ML estimates for real and hypothetical materials (not first-principles results):

When the (133) face of Mn₂(CN₂)O₂ (No. 12) is calculated with ML-r2SCAN+rVV10, the valence band maximum below the vacuum level is 5.04 eV. We ran ML-r2SCAN+U+rVV10 on the (001) surface of CaGa6O8 (C2/m) and found that its valence band maximum below the vacuum level is 5.62 eV. We ran ML-r²SCAN on the (112̄3) face of La₂Lu₃AlTlV₂O₁₄ (No. 160) and found that its valence band maximum below the vacuum level is 3.87 eV. We ran ML-r2SCAN+rVV10 on the (011) face of RbAgTe (No. 2) and found that its valence band maximum below the vacuum level is 3.88 eV. When the (131) face of Sr₅Ge₂N₆ (No. 12) is calculated with ML-r²SCAN, the valence band maximum below the vacuum level is 2.64 eV. We ran ML-r²SCAN on the (111̄) face of CuNd₂RuO₆ (No. 1) (remark: 4f levels left out) and found that its valence band maximum below the vacuum level is 4.51 eV. We ran ML-r2SCAN+U+rVV10 on the (001) face of NaAl₂AgF₈ (No. 1) and found that its valence band maximum below the vacuum level is 6.23 eV. We ran ML-r²SCAN on the (10-10) surface of CdSn3O4 (P-62c) and found that its valence band maximum below the vacuum level is 5.19 eV.